Rh in Fm-3m, dilute Al solute | ML-r2SCAN | heat of solution from its element: -2.01 eV